Estimates from a network trained on simulations for possibly hypothetical materials

With ML-r²SCAN, we obtain for MgGe3Mn3 [P6_3/m, no. 176] a formation enthalpy of -0.07 eV atom⁻¹.